crystal  symmetry  theory  remark  result
Th3SiTe6 in bilayer form  -  ML-r²SCAN+rVV10  this method failed a lab check  interfacial work of separation 0.284 J m-2
V2Pd5Au(120) surface  Pbam  ML-RPBE  -  RPBE adsorption energy of CO -1.21 eV
B10H10AuBrN2S2  C2/c  ML-r²SCAN+rVV10  -  electron effective mass 2.00 m0
Au3Cu on β-Ga2O3(001)  -  ML-r²SCAN with HSE06 band edges  this method failed a lab check  n-type Schottky barrier 1.44 eV